# Surrogate-model predictions for materials that may not exist (not first-principles results)

We ran ML-r2SCAN+rVV10 on the interface between Rh(111) and MgO(110) (rock salt structure) (remark: this method failed a lab check) and found that its work of separation is 2.13 J/m². We ran ML-r2SCAN+rVV10 on the interface between Ru(0001) and AlF3(11−20) (rhombohedral trifluoride structure) (remark: this method failed a lab check) and found that its work of separation is 0.40 J/m². When the interface between CuAu(101) and NaTaO3(120) (orthorhombic perovskite structure) is calculated with ML-r2SCAN+rVV10 (remark: this method failed a lab check), the work of separation is 0.59 J/m². We ran ML-r2SCAN+rVV10 on the interface between Al(001) and SiO2(111) (α-cristobalite structure) (remark: this method failed a lab check) and found that its work of separation is 0.55 J/m². When the interface between TiAl(101) and Mo2C(111) (ζ-Fe2N structure) is calculated with ML-r2SCAN+rVV10 (remark: this method failed a lab check), the work of separation is 3.76 J/m². When the interface between La(111) and Sb2O3(100) (valentinite structure) is calculated with ML-r2SCAN+rVV10 (remark: this method failed a lab check), the work of separation is 1.23 J/m². We ran ML-r2SCAN+rVV10 on the interface between Pb(111) and KTaO3(110) (cubic perovskite structure) (remark: this method failed a lab check) and found that its work of separation is 0.39 J/m². When the interface between Sb(0001) and OsB2(210) (ruthenium diboride structure) is calculated with ML-r2SCAN+rVV10 (remark: this method failed a lab check), the work of separation is 1.20 J/m².